# Neural-network predictions for real and hypothetical materials (not simulated directly)

| compound | theory | remark | mass per unit volume [g/cc] |
|---|---|---|---|
| amorphous Fe25Nb44W31 | ML-r2SCAN meta-GGA | a learned potential made the glass | 11.6 |
| amorphous Hf51Sr42Ti7 oxide | ML-r²SCAN+rVV10 | a learned potential made the glass | 6.8 |
| amorphous As27S66Te7 | ML-r²SCAN+rVV10 | a learned potential made the glass | 3.1 |
| amorphous Fe72P28 alloy | ML-r2SCAN meta-GGA | a learned potential made the glass | 6.9 |
| a-Ge15Sb21Se64 | ML-r²SCAN+rVV10 | a learned potential made the glass | 4.7 |
| a-Si0.57Zr0.23Ca0.2O1.8 | ML-r²SCAN+rVV10 | a learned potential made the glass | 3.2 |
| a-Si0.42P0.36B0.19Ba0.03O2.055 | ML-r²SCAN+rVV10 | a learned potential made the glass | 2.4 |
| amorphous Al79Ti21 oxide | ML-r²SCAN+rVV10 | a learned potential made the glass | 3.4 |
| a-Ge31Se26Te43 | ML-r²SCAN+rVV10 | a learned potential made the glass | 5.0 |
| amorphous Mg66Zn16In13Sn5 oxide | ML-r²SCAN+rVV10 | a learned potential made the glass | 4.3 |
| a-In0.6Nb0.4O1.9 | ML-r²SCAN+rVV10 | a learned potential made the glass | 5.9 |
| amorphous Co30Fe58Y12 alloy | ML-r2SCAN meta-GGA | a learned potential made the glass | 7.3 |
| a-Hf0.78Ti0.22O2 | ML-r²SCAN+rVV10 | a learned potential made the glass | 8.4 |
| amorphous Si48Mg22Al21Ca9 oxynitride with 18% N | ML-r²SCAN+rVV10 | a learned potential made the glass | 2.8 |
| a-Ti0.46Zr0.21Si0.18Al0.15O1.925 | ML-r²SCAN+rVV10 | a learned potential made the glass | 3.8 |
| amorphous As48Se27Te25 | ML-r²SCAN+rVV10 | a learned potential made the glass | 4.9 |
| amorphous B19Ni73W8 alloy | ML-r2SCAN meta-GGA | a learned potential made the glass | 9.9 |
| a-Ga23Ge33Si44 | ML-r²SCAN+rVV10 | a learned potential made the glass | 4.5 |
| amorphous Zn44Ge30Si26 oxide | ML-r²SCAN+rVV10 | a learned potential made the glass | 4.1 |
| amorphous S39Ag61 | ML-r²SCAN+rVV10 | a learned potential made the glass | 6.9 |
| a-Sn0.76Ga0.17In0.07O1.88 | ML-r²SCAN+rVV10 | a learned potential made the glass | 6.4 |
| amorphous Ti70Y12Al8Ta10 | ML-r2SCAN meta-GGA | a learned potential made the glass | 5.6 |
| a-Co73Nb10S17 | ML-r2SCAN meta-GGA | a learned potential made the glass | 8.1 |
| a-Zr0.41Hf0.32Ba0.27OxNy (N/(N+O) = 0.46) | ML-r²SCAN+rVV10 | a learned potential made the glass | 6.6 |
| amorphous Si48Ge29Mn23 oxide | ML-r²SCAN+rVV10 | a learned potential made the glass | 3.2 |
| a-Si0.63Y0.37OxNy (N/(N+O) = 0.19) | ML-r²SCAN+rVV10 | a learned potential made the glass | 3.7 |
| a-Ge35S3Se27Si35 | ML-r²SCAN+rVV10 | a learned potential made the glass | 4.0 |
| amorphous Sb23Ta3Te74 | ML-r²SCAN+rVV10 | a learned potential made the glass | 5.9 |
| amorphous As37Mg55Sn8 alloy | ML-r²SCAN+rVV10 | a learned potential made the glass | 3.6 |
| amorphous B24Co59Fe13W4 alloy | ML-r2SCAN meta-GGA | a learned potential made the glass | 8.8 |
| a-Ge22Se51Si27 | ML-r²SCAN+rVV10 | a learned potential made the glass | 3.8 |
| a-Hf0.71Lu0.21Si0.08O1.895 | ML-r²SCAN+rVV10 | a learned potential made the glass | 8.9 |